However they are worded, all statements below give machine-learned estimates of the named method's results, not calculations or measurements. Some random noise has been added.

The estimated HSE06 binding energy (neutral pair relative to its separate neutral parts, positive if bound) for a pair of adjacent defects in SiGe comprising the S-on-Ge substitution and Zr substituting for Ge is 0.9 eV.
When a vacancy whose nearest neighbours include one Se and three Al in silicon is treated with estimated HSE06, the total binding energy (fully separated minus clustered, neutral charge states throughout) is 6.1 eV.
Here the interstitial-to-cluster binding energy for silicon containing Hf at an interstitial site attached to a vacancy decorated with three Ge on adjacent substitutional sites (remark: all defects neutral) is given by estimated HSE06 as 3.28 eV.
Property: defect-defect binding energy; system: a pair of adjacent defects in Ge comprising a single Mo atom replacing Ge and Se on a host lattice site (remark: all defects neutral); estimated HSE06 value: 1.9 eV.
Method: estimated HSE06; property: binding energy of the added interstitial; structure: F at an interstitial site bound to the dopant-decorated vacancy BV in Si (remark: all defects neutral); value: 3.0 eV.
Checked the estimated HSE06 defect-defect binding energy for a single Ni interstitial and the Al interstitial on neighbouring sites in silicon (remark: all defects neutral) and got 0.9 eV.
For the pairwise binding energy for substitutional Sb on the Si site immediately neighbouring the Mn interstitial in SiGe (remark: all defects neutral), the estimated HSE06 value is 0.2 eV.
